Learned estimates of DFT results for possibly hypothetical materials (not first-principles results):

[ML-r2SCAN with HSE06 band edges] CuMg2WO6 [P21/c], interstitial Cu, in the growth that favours it most (remark: further charges may be stable): energy of defect formation with the Fermi level at the gap centre = 1.6 eV
[ML-r2SCAN+rVV10 with HSE06 band edges] Ca2CdBiSb [Cmc21], Sn on Sb's site, in the growth that favours it most (remark: further charges may be stable): energy of defect formation with the Fermi level at the gap centre = 0.3 eV
[ML-r2SCAN with HSE06 band edges] orthorhombic Ba7SrMg8F32 [Cmme], magnesium-site aluminum (Al_Mg), defect formation energy minimized over growth conditions (remark: further charges may be stable): energy of defect formation with the Fermi level at the gap centre = -2.0 eV
[ML-r2SCAN with HSE06 band edges] γ-orthorhombic B, gallium substitutional (Ga_B), defect formation energy minimized over growth conditions (remark: further charges may be stable): energy of defect formation with the Fermi level at the gap centre = 2.0 eV
[an ML model of the study of a defect (r2SCAN+rVV10, against HSE06's band edges)] tetragonal InGaSb2 [P-4m2], sodium in an interstitial position (Na_i) (remark: further charges may be stable): E_f(defect) at EF = (EV + EC)/2 for the most favorable chemical potentials = 0.6 eV
[ML-r2SCAN with HSE06 band edges] triclinic Li3YBi2S6 [P1], sulfur vacancy (V_S), defect formation energy minimized over growth conditions (remark: further charges may be stable): energy of defect formation with the Fermi level at the gap centre = 1.2 eV
[ML-r2SCAN with HSE06 band edges] Ca2ScSbO6 [P21/c], Au on Sb's site, in the growth that favours it most (remark: further charges may be stable): energy of defect formation with the Fermi level at the gap centre = 2.3 eV
[an ML model of the study of a defect (r2SCAN, against HSE06's band edges)] monoclinic Al2Si2O7 [C2/c], hydrogen in an interstitial position (H_i) (remark: further charges may be stable): E_f(defect) at EF = (EV + EC)/2 for the most favorable chemical potentials = 1.4 eV
[an ML model of the study of a defect (r2SCAN, against HSE06's band edges)] monoclinic HfO2 [P21/c], hydrogen in an interstitial position (H_i) (remark: further charges may be stable): E_f(defect) at EF = (EV + EC)/2 for the most favorable chemical potentials = 1.1 eV
[ML-r2SCAN with HSE06 band edges] tetragonal DyPS4 [I41/acd], sulfur-site fluorine (F_S), defect formation energy minimized over growth conditions (remark: further charges may be stable): energy of defect formation with the Fermi level at the gap centre = 1.4 eV
[ML-r2SCAN with HSE06 band edges] cubic Al2InBiAs2RhSe6 [P213], bismuth vacancy (V_Bi), defect formation energy minimized over growth conditions (remark: further charges may be stable): energy of defect formation with the Fermi level at the gap centre = 1.4 eV
[ML-r2SCAN+rVV10 with HSE06 band edges] AgInTeSe [Cc], O on Te's site, in the growth that favours it most (remark: further charges may be stable): energy of defect formation with the Fermi level at the gap centre = 1.5 eV